Estimated by a model fitted to DFT

ML-r2SCAN+rVV10 predicts that R-3m KTbS2(10-14) on Fddd RuGa2(010) has an ideal work of separation of 1.09 J m-2. ML-r2SCAN+rVV10 gives the Pm-3m LaB6(111)/Pnnm Ti2Se(010) interface an ideal work of separation of 2.11 J m-2. ML-r2SCAN+rVV10 predicts that In(101) deposited on C(110) (diamond type) (remark: this method failed its lab check) has an ideal work of separation of 2.24 J m-2. ML-r2SCAN+rVV10 predicts that the Pnma Cr3C2(100)/Pm-3m KMgF3(100) interface (remark: this method failed a lab check: work of separation) has an ideal work of separation of 0.98 J m-2. ML-r2SCAN+rVV10 predicts that the Fd-3m Bi2Ir2O7(100)/Pca2_1 ZrO2(110) interface (remark: this method failed a lab check: work of separation) has an ideal work of separation of 1.3 J m-2. ML-r2SCAN+rVV10 gives Im-3m V(110) on P-43m Cu3TaS4(100) (remark: this method failed a lab check: work of separation) an ideal work of separation of 2.47 J m-2. ML-r2SCAN+rVV10 gives the Im-3m W(110)/Cmce CoGe2(201) interface an ideal work of separation of 4.17 J m-2. ML-r2SCAN+rVV10 predicts that the P4/mmm CuAu(101)/P-6m2 MoC(10-10) interface has an ideal work of separation of 2.78 J m-2. ML-r2SCAN+rVV10 gives the P2_1/m Nb2Se3(10-1)/R-3m BaNiF6(10-10) interface (remark: this method failed a lab check: work of separation) an ideal work of separation of 0.65 J m-2. ML-r2SCAN+rVV10 predicts that the P6_3/mmc Pt2B(0001)/P-31m CaSb2O6(11-20) interface (remark: this method failed a lab check: work of separation) has an ideal work of separation of 2.26 J m-2. ML-r2SCAN+rVV10 predicts that the P-62m Pt2Ge(10-10)/Fd-3m C(110) interface (remark: this method failed a lab check: work of separation) has an ideal work of separation of 3.79 J m-2. ML-r2SCAN+rVV10 gives P63/mmc Nb4AlC3(0001) on Pm-3n W(100) an ideal work of separation of 5.28 J m-2. ML-r2SCAN+rVV10 predicts that P6/mmm CoSn(20-21) on P31c Ge3N4(10-10) (remark: this method failed a lab check: work of separation) has an ideal work of separation of 2.09 J m-2. ML-r2SCAN+rVV10 gives the R-3m MoB2(10-14)/P2_1/m HfSe3(101) interface (remark: this method failed a lab check: work of separation) an ideal work of separation of 1.23 J m-2. ML-r2SCAN+rVV10 predicts that the R-3m Y2C(0001)/P6_3/mmc Tc(0001) interface has an ideal work of separation of 3.37 J m-2. ML-r2SCAN+rVV10 predicts that the Pm-3m ThTe(110)/Im-3m Cs(110) interface has an ideal work of separation of 0.41 J m-2.